Calculated results with some random noise added

| compound | space group | case | theory | remark | result |
|---|---|---|---|---|---|
| monoclinic HfO2 | #14 | V_O–La_Hf center | approximate DFT-HSE06 | - | binding energy Eb (positive = bound) for neutral defects 4.31 eV |
| Si-I | - | C_i–Ge_Si center | approximate DFT-HSE06 | - | binding energy Eb (positive = bound) for EF at midgap -0.23 eV |
| beta-Ga2O3 | #12 | Ti_Ga–C_O center | approximate DFT-HSE06 | C_O–Ti_Ga(+6) has rearranged away from the named sites; C_O–Ti_Ga(+6) may not be converged; the host may rearrange around C_O–Ti_Ga(+6); C_O(+5) may not be converged | binding energy Eb (positive = bound) for Fermi level at the host's own trapped hole's level -1.44 eV |
| θ-Al2O3 | C2/m | Ga on Al's site next to N on O's site | approximate DFT-HSE06 | - | (+/0) CTL above the VBM 1.32 eV |
| ordered Hf0.5Zr0.5O2 | #7 | Ti_Hf–La_Zr center, ordered alloy structure | approximate DFT-HSE06 | - | binding energy Eb (positive = bound) for La_Zr^{-} + Ti_Hf^{0} → (La_Zr-Ti_Hf)^{-} -0.09 eV |
| 4H-SiC | #186 | complex formed by vanadium incorporated on the Si sublattice and P incorporated on the C sublattice | approximate DFT-HSE06 | - | (+/0) CTL below the CBM 1.86 eV |
| wurtzite GaN | #186 | V_N–C_Ga center | approximate DFT-HSE06 | C_Ga–v_N can rearrange into a lower defect; at or just beyond a band edge in HSE06 | (0/-) CTL above the VBM 3.33 eV |
| CaF2 | #225 | P_i diffusion, fluorite-type, charge state +5 | approximate DFT-HSE06 | 7 of the search's elastic bands or relaxations gave no result, which could hide a lower path; In r2SCAN a form with the displaced host atom further from the guest, or the host further rearranged, lies up to 0.1 eV below the lowest compact form; In r2SCAN the search met a form with two or more host atoms on other elements' sites, 2.6 eV under the path's top | energy barrier for three-dimensional migration 2.85 eV |
| SiO2 | #154 | Pt_i diffusion, α-quartz, charge state +2 | approximate DFT-r2SCAN | - | migration energy (Em) parallel to [0 0 1] 0.78 eV |
| monoclinic ZrO2 | - | N_O–Ca_Zr center | approximate DFT-HSE06 | Ca_Zr–N_O(+5) may not be converged; the host may rearrange around Ca_Zr(0) | binding energy Eb (positive = bound) for Ca_Zr^{0} + N_O^{5+} → (Ca_Zr-N_O)^{5+} 1.2 eV |
| wurtzite AlN | - | V_N–S_N center | approximate DFT-HSE06 | - | binding energy Eb (positive = bound) for S_N^{0} + V_N^{-} → (S_N-V_N)^{-} 1.46 eV |
| In2O3 | #206 | Pt_i diffusion, bixbyite, charge state +2 | approximate DFT-HSE06 | r2SCAN's barrier changed by +0.32 eV from the smaller supercell to the larger, so it may not be converged in the cell's size | energy barrier for three-dimensional migration 1.82 eV |
| ZnGaInO4 | #10 | H_i–Ga_Zn center, ordered alloy structure | approximate DFT-HSE06 | - | binding energy Eb (positive = bound) for EF at midgap -0.48 eV |
| hexagonal La2O3 | #164 | V_O–V_La center | approximate DFT-HSE06 | - | binding energy Eb (positive = bound) for EF at midgap 0.94 eV |